Machine-learning estimates, not calculations

According to surrogate r²SCAN+rVV10, F-43m ZnTe(111)A on R-3m Bi2Se3(0001) has a work of separation of 0.34 J/m².

According to surrogate r²SCAN+rVV10, a PdGe(101)/SrAu2O4(112) stack (remark: this method failed a lab check: work of separation) has a work of separation of 2.72 J/m².

At the surrogate r²SCAN+rVV10 level, an Er2O2Se(01-11)/ZnO(11-20) stack shows a work of separation of 1.23 J/m².

According to surrogate r²SCAN+rVV10, Fm-3m Ir(110) on Ibam V6Si5(010) has a work of separation of 5.55 J/m².